Formula	Method	Remark	Electron barrier [eV]
δ-Ni2Si(001) contact on tetragonal LaCuOSe(100)	ML-r2SCAN+rVV10 with HSE06 band edges	this method failed a lab check	1.66
I41/amd YSi2(001) on P213 OsSi(100)	ML-r2SCAN+rVV10 with HSE06 band edges	this method failed a lab check	0.65
C2/m CuAl(11-2) on Fm-3m MgO(100)	ML-r2SCAN+rVV10 with HSE06 band edges	this method failed a lab check	2.79
hexagonal NbN(10-10) contact on cubic CaO(100)	ML-r2SCAN+rVV10 with HSE06 band edges	this method failed a lab check	4.40
tetragonal TiAl3(112) contact on perovskite GdGaO3(100)	ML-r2SCAN+rVV10 with HSE06 band edges	this method failed a lab check; 4f levels left out	1.70
cubic ScPd3(110) contact on cubic SiGe(110)	ML-r2SCAN+rVV10 with HSE06 band edges	this method failed a lab check	0.86
cubic LaRu2(100) contact on rock-salt MgO(100)	ML-r2SCAN+rVV10 with HSE06 band edges	this method failed a lab check	2.88
P6/mmm LaZn5(11-21) on P63/mmc SrCuAs(11-20)	ML-r2SCAN+rVV10 with HSE06 band edges	this method failed a lab check	0.44